amorphous Si57Sc23Ta20 oxynitride with 17% N by ML-DFT-r2SCAN (remark: a learned potential made the glass) → ΔE_f -2.72 eV/atom